Estimates, from a fitted model

Each compound, then its ML-estimated Debye characteristic temperature [K]
GdRe₂SiN: 310
LaNi0.96Co0.04Sn2: 260
In0.1TePb0.9: 170
Pb₀.₄₈Sn₀.₅₂Se₀.₆S₀.₄: 190
Os₂Yb: 230
monoclinic RbTb(TeO₄)₂ (C2/c): 320
LuGaBi: 180
ZrPt₂Al: 200
ZnTi3: 430
BaLuHfTaO₇: 390
NaZn3Ru4N12: 430
BaPdB₃: 400
GaOs: 340
YIr₃As₂: 280
CrAs₂: 430
Al1.99Ga0.01Mo3C: 330
Na15Hg4: 140
K6Ba3Na6Sn5Se19: 170
Fe₃Si₃N: 590
Bi₅In₄Zn₅: 150
Hf₃Rh: 170
Sr2CuTe0.75W0.25O6: 400
Zr₀.₂₃Nb₀.₇₇: 230
Zr2Ni0.68Fe0.32: 230
Gd₃Ni₁.₁₉Co₀.₈₁: 190
rhombohedral Mn₃ZnS₇ (R3̄): 330
Ga₂Fe₁₇C₄: 430
Si2TiIn: 470
Fe0.26Sn0.74Te (Fm-3m): 190
CeVFeCoPt: 250
Ta₀.₉₇Hf₀.₀₃: 260
LaGa₄Sm₁₂: 180